# Neural-network predictions for real and hypothetical materials (not calculations)

| Formula | Symmetry | Method | Remark | Estimated electronic band gap [eV] |
|---|---|---|---|---|
| monoclinic double perovskite TaHoSr2O6 | - | ML-HSE06 | 4f levels left out | 5.51 |
| SrSbTeSe2 | P21 | ML-HSE06 | - | 0.23 |
| BiZnScBaO5 | P21/c | ML-GW (G0W0@r2SCAN) | - | 4.24 |
| SnCs2Cl6 | Fm-3m | ML-HSE06 | - | 3.97 |
| PuRbNa2S4 | P2/m | ML-HSE06 | - | 1.37 |
| CaNp2Se3 | P-3m1 | ML-HSE06 | - | 0.00 |
| InMgGaS3 | P-4 | ML-HSE06 | - | 2.23 |
| MgLi2TeSe4 | P-42m | ML-GW (G0W0@HSE06) | - | 1.73 |
| Na2BAlS4 | I-4 | ML-HSE06 | - | 4.37 |
| YbP5O14 | C2/c | ML-HSE06 | - | 5.10 |
| Hf3Rb2Te7 | P63/m | ML-HSE06 | - | 0.89 |
| CdAg2GeTe3S | Cm | ML-HSE06 | - | 0.78 |
| Cd2NaK2I6 | C2/m | ML-HSE06 | - | 1.21 |
| BiAgO2 | I4/mmm | ML-G0W0 with spin-orbit coupling | - | 1.46 |
| Ga5Ba10S6O9F5 | P4/nmm | ML-HSE06 | - | 2.89 |
| NbLa2Li14O9 | P4/mbm | ML-HSE06 | - | 0.70 |
| CuAsS3F6 | C2/m | ML-HSE06 | - | 2.82 |
| GaYNaSbO6 | Pc | ML-HSE06 | - | 4.47 |
| ReMo7Se16 | Amm2 | ML-HSE06 | - | 0.83 |
| Gd3Rb3SiO8 | Cc | ML-HSE06 | - | 4.96 |
| NiRbS | Pnma | ML-GW (G0W0@r2SCAN) | - | 1.37 |
| K3RbCs2Cl6 | C2/m | ML-HSE06 | - | 6.36 |
| orthorhombic GaLiS2 | - | ML-HSE06 | - | 4.28 |
| ordered Ca4Ta0.5Nb0.5GaO8 | P21/c | ML-DD-r2SCANH with spin-orbit coupling | - | 6.17 |
| Rb2U(PO4)2 | P-3 | ML-HSE06 | - | 3.49 |
| BiBa3N | R-3m | ML-HSE06 | - | 1.07 |
| LaLuSc2O6 | P21 | ML-HSE06 | - | 6.09 |
| Np3SrK4O12 | Im-3m | ML-HSE06 | - | 3.55 |
| Ni3Na3S4O2 | I4/mmm | ML-HSE06 | - | 0.00 |
| Cs2LiCaBr5 | Cmc21 | ML-HSE06 | - | 5.55 |
| RaTiP2O8 | C2/c | ML-HSE06 | - | 4.48 |
| Mo6Cu12Rb2O25 | C2/c | ML-G0W0 with spin-orbit coupling | - | 2.44 |